Rough figures, taken from calculations and perturbed at random.

Entry for Pbcn Mo2C(010) on R-3m B6P(10-11) (remark: this method failed a lab check: a barrier's change between two metals on one substrate): approximate r2SCAN+rVV10 with HSE06 band edges φ_Bn = about 1.5 eV.
The table lists the approximate r2SCAN+rVV10 with HSE06 band edges φ_Bn for Ba2SnO4(001) with a NbIr(100) overlayer (remark: this method failed a lab check: a barrier's change between two metals on one substrate) as -0.15 eV.
Here the E_seg relative to the bulk for the In-doped a-Mo0.33Si0.67/Si contact (sample 4, dopant on Si site 4 in plane 4, with 4 Si neighbors) is given by approximate r2SCAN (VASP, relaxed, spin orbit: False) as -0.20 eV.
The approximate r2SCAN+rVV10 with HSE06 band edges result for the VBM of the film relative to the substrate of C2221 Y3TaO7(010) on Fd-3m C(100) is -1.14 eV.
With approximate r2SCAN, the energy of segregation to the interface from within InP for O substituting for As or P at the In0.5Ga0.5As/InP(001) interface (areal density 1.43 × 10¹⁴ cm⁻²) is about 0.03 eV.
Result for palladium interstitial migration in AlN (neutral), approximate r2SCAN level, E_m in the (0 0 1) plane: about 1.3 eV.
What does approximate r2SCAN+rVV10 give for the W_sep of Ru(10-10) deposited on Cu3Al(021)? about 5.1 J/m².
The entry for a defect pair of magnesium substituting for zirconium and silicon substituting for zirconium (Mg_{Zr}–Si_{Zr}) in monoclinic ZrO2 (#14) (remark: the host may rearrange around Mg_Zr–Si_Zr(0)) records the approximate r2SCAN transition level ε(0/2-) measured from the VBM as about 0.78 eV.
System: Na in an interfacial interstitial site of the Si0.5Ge0.5/Ge(001) heterostructure (areal density 1.55 × 10¹⁴ cm⁻²) (remark: the alloy is an ordered stand-in); functional: approximate HSE06; interstitial energy in the Si0.5Ge0.5 interior with respect to the main interface site: about 0.03 eV.
